| compound | method | remark | Schottky barrier Φ_n [eV] |
|---|---|---|---|
| LaC₂ contact on AlGaN₂(101̄0) | ML-r²SCAN with HSE06 band edges | this method failed a lab check | 1.76 |
| Mo2N on 4H-SiC(0001) | ML-r²SCAN with HSE06 band edges | this method failed a lab check | 1.46 |
| MoB on ZnO(10-10) | ML-r²SCAN with HSE06 band edges | this method failed a lab check | -0.02 |
| Gd₃Si₅ contact on AlN(101̄0) | ML-r²SCAN with HSE06 band edges | this method failed a lab check; 4f levels left out | 2.40 |
| Yb contact on diamond(100) | ML-r²SCAN with HSE06 band edges | this method failed a lab check | 4.45 |
| YGa₂ contact on InP(100) | ML-r²SCAN with HSE06 band edges | this method failed a lab check | 0.15 |
| Y₃Au₂ contact on 3C-SiC(110) | ML-r²SCAN with HSE06 band edges | this method failed a lab check | 0.62 |
| YNi₃ contact on 6H-SiC(0001̄) | ML-r²SCAN with HSE06 band edges | this method failed a lab check | 1.15 |
| LaGe contact on GaN(0001̄) | ML-r²SCAN with HSE06 band edges | this method failed a lab check | 1.09 |
| Eu contact on AlN(0001̄) | ML-r²SCAN with HSE06 band edges | this method failed a lab check | 2.74 |
| TiP contact on GaAs(110) | ML-r²SCAN with HSE06 band edges | this method failed a lab check | 0.59 |
| ErAs on AlGaN2(000-1) | ML-r²SCAN with HSE06 band edges | this method failed a lab check; 4f levels left out | 2.01 |